Neural-network predictions for possibly hypothetical materials (not calculations).

Within ML-r²SCAN+rVV10 with HSE06 band edges, C2/m NbSb2(20-1) on F-43m ZnTe(100) (remark: this method failed a lab check) is found to have an electron Schottky barrier of 1.6 eV.

LiRbBr2 [Cmcm] was studied in ML-r²SCAN+rVV10, where its hole effective mass m_h* equals 2.2 m₀.

Within ML-r2SCAN, Zr2ScNaN4 [R-3] is found to have a predicted band-gap energy of 1.4 eV.

TiBi12O20 [I23] was studied in ML-HSE06, where its predicted band-gap energy equals 3.5 eV.

Within ML-r²SCAN+rVV10, Ca4Ir [Cmce] is found to have a rigidity modulus of 15 GPa.

Within ML-r2SCAN, Ag2CaSiS4 [I-42m] (remark: without LO-TO splitting) is found to have a highest Γ-point phonon frequency of 504 cm-1.

Cs2PdSi5O4S8 [I4/mcm] was studied in ML-r2SCAN, where its formation energy equals -1.6 eV per atom.

single-layer phosphorene supported on RuO2(110) was studied in ML-r²SCAN+rVV10, where its unrelaxed work of separation W_sep equals 2.1 J/m2.

SnP3 on c-BN(001) was studied in ML-r2SCAN, where its specific interface energy γ_i equals 4.1 J/m2.

CdS2O3·2H2O [P21/c] was studied in ML-r²SCAN+rVV10, where its electron band mass equals 0.7 m₀.

Within ML-r2SCAN, Al2Ca8Ge(103) surface [Immm] is found to have a vacuum work function of 2.7 eV.

Within ML-HSE06 + SOC, Zn0.3125Cd0.6875Se/In0.5625Al0.4375As, strained to CdSe (001) (remark: this method failed a lab check) is found to have a valence band offset E_v(first layer) − E_v(second layer) of -0.6 eV.

NiGe(001) on cubic HfO2(110) was studied in ML-r²SCAN+rVV10 (remark: this method failed a lab check), where its work of interfacial separation equals 1.4 J/m2.

Within ML-r2SCAN, LaSi3Ga2(10-11) surface [P6/mmm] is found to have a vacuum work function of 4.0 eV.

Within ML-r²SCAN+rVV10, TaNb3Se6(0001) surface [P6322] is found to have a vacuum work function of 3.9 eV.

a-(SnO2)0.633(In2O3)0.266(SiO2)0.101 was studied in ML-r²SCAN+rVV10 (remark: a learned potential made the glass), where its Young modulus equals 114 GPa.